Surrogate-model predictions

| compound | space group | system | functional | remark | result |
|---|---|---|---|---|---|
| crystalline InGaZnO4, with Ga and Zn ordered in rows | - | Sr_Ga-V_Ga pair | ML-estimated HSE06 | shallow levels aren't counted | transition level above valence band (-3/-4) 2.38 eV |
| bixbyite In2O3 | Ia-3 | C_In-Li_In pair | ML-HSE06 | - | binding energy for C_In(+1) + Li_In(0) → C_In–Li_In(+1) 1.42 eV |
| 4H-SiC | P63mc | Cl on C's site next to S on C's site | ML-predicted HSE06 | shallow levels aren't counted | charge transition level (+4/+3) below the conduction band minimum 2.06 eV |
| monoclinic ZrO2 | - | nearest-neighbor pair of a Mn interstitial and Sr on the Zr site | ML-predicted HSE06 | shallow levels aren't counted | transition level above valence band (0/-1) 3.16 eV |
| beta-Ga2O3 | C2/m | nearest-neighbour configuration of a single O interstitial and an extra Ni atom between lattice sites | estimated HSE06 | shallow levels aren't counted | 0/-1 ionization level above the VBM 3.44 eV |
| SnO2 | P42/mnm | Fe_Sn + V_Sn complex in the -5 charge state, rutile | ML-predicted HSE06 | - | activation energy for migration 2.03 eV |
| monoclinic HfO2 | P21/c | substitutional iron on the hafnium sublattice paired with a Zr_Hf substitution | surrogate HSE06 | - | charge-neutral pair binding energy 0.03 eV |
| silicon | - | complex of a chlorine interstitial and an extra, interstitial chromium atom | ML-estimated HSE06 | shallow levels aren't counted | +1/0 level relative to the VBM 0.99 eV |
| wurtzite GaN | P63mc | Sb_Ga-W_Ga pair | ML-predicted HSE06 | - | binding energy associated with Sb_Ga(+2) + W_Ga(0) + e⁻ → Sb_Ga–W_Ga(+1) 0.56 eV |
| HfZrO4 | Pc | La_Hf-Mg_Zr pair, an ordered alloy | ML-estimated HSE06 | shallow levels aren't counted | transition level above valence band (0/-1) 1.04 eV |
| Al2O3 | C2/m | migration of interstitial As, θ-phase, charge +1 | estimated HSE06 | - | kinetic barrier to long-range diffusion 0.42 eV |
| HfSiO4 | I41/amd | extra Ni atom between lattice sites in the first coordination shell of Sn on the Si sublattice | ML-estimated HSE06 | - | binding energy (Fermi level at the conduction band's bottom) -0.26 eV |
| rhombohedral LaAlO3 | - | In atom at an interstitial site [+1] | surrogate r2SCAN | - | hopping barrier for long-range diffusion 1.02 eV |
| α-quartz SiO2 | - | one Li atom in an interstitial position immediately neighbouring H at an interstitial site | surrogate HSE06 | shallow levels aren't counted | +2/0 level, VBM-referenced 3.59 eV |
| 2H-AlN | - | nearest-neighbor pair of Zr at an Al site and Re replacing an Al atom | ML-HSE06 | - | binding energy of the +3 complex -0.92 eV |
| tetragonal SrTiO3 | I4/mcm | nitrogen on the oxygen site beside a F_O substitution | estimated HSE06 | - | binding energy (positive if they attract) (F_O(+1) + N_O(-1) → F_O–N_O(0)) -0.04 eV |
| zinc-blende SiGe | - | Ga_Si-Mg_Ge complex, an ordered alloy | estimated HSE06 | shallow levels aren't counted | transition level for -1/-3 relative to the VBM 0.95 eV |
| rutile GeO2 | - | one N atom in an interstitial position next to substitutional S on the O site | ML-predicted HSE06 | - | binding energy (positive if they attract) (Fermi level at the conduction band's bottom) 0.09 eV |
| zinc-blende ZnS | F-43m | 1NN complex of Ag substituting for Zn with the Li_Zn substitutional defect | ML-HSE06 | shallow levels aren't counted | 0/-1 ionization level above the VBM 0.37 eV |
| zinc-blende ZnTe | - | Se_Te bound to a nearest-neighbour Te vacancy, q = 0 | ML-predicted HSE06 | - | migration enthalpy 2.1 eV |
| cubic BAs | - | V_As-O_i complex | estimated HSE06 | - | pair binding energy at total charge +1 2.43 eV |
| cubic BN | - | W_B substitutional defect and the Re-on-B substitution on neighbouring sites | surrogate HSE06 | - | binding energy for all-neutral constituents 2.04 eV |
| Cu2O | Pn-3m | nearest-neighbour configuration of Cl on the O sublattice and substitutional Te on the O site | ML-HSE06 | shallow levels aren't counted | ε(+1/-1) referenced to the valence band edge 1.29 eV |
| zinc-blende AlAs | F-43m | single In atom replacing Al paired with one Nb atom in place of a host Al atom at nearest-neighbour distance | estimated HSE06 | - | binding energy (attraction positive) for In_Al(0) + Nb_Al(0) → In_Al–Nb_Al(0) 0.09 eV |